Estimates, from a fitted model

compound | ML-estimated band gap [eV]
PbCu2Si0.2Sn0.8Se4 | 1.09
Sr2CrGe2Au2O10 | 2.13
MnLi2Si3S8 | 3.22
V2GeO4 | 0.90
NaHfP2S6 (P21/c) | 2.56
AlCs2P3S4O20 | 7.46
GaAs0.5N0.5 | 1.35
AgNa2SbS3 | 2.13
SeTe2Zn3 | 2.21
SnSe1.84Te0.16 (P-3m1) | 1.04
Mg0.97Hg0.03Ga2Se4 | 2.79
Cs2KMo0.9Ga0.1F6 | 4.57
Na0.61K0.39AsSe2 (Cc) | 1.89
InGaTe3 | 1.06
In0.18Ga0.82P | 2.25
CoLiRb2Cl6 | 2.81